# Properties predicted by machine learning

## tetragonal AgKO (I4/mmm), hydrogen interstitial
ML-DD-RSH-CAM results
remark: further charges may be stable
transition level above valence band (+1/0): 3.00 eV

## tetragonal O6Sc2Sr3 (I4/mmm), substitutional thulium on the strontium site
ML-HSE06 results
remark: further charges may be stable; 4f levels left out
transition level above valence band (+1/0): 3.87 eV

## orthorhombic O5Sb2 (Pmmn), zinc interstitial
ML-r2SCAN+rVV10 with HSE06 band edges results
remark: further charges may be stable
transition level above valence band (+1/0): 2.49 eV

## rhombohedral CsKO12Te3Zr (R-3m), substitutional sulfur on the oxygen site
ML-HSE06 results
remark: further charges may be stable
transition level above valence band (+1/0): 2.07 eV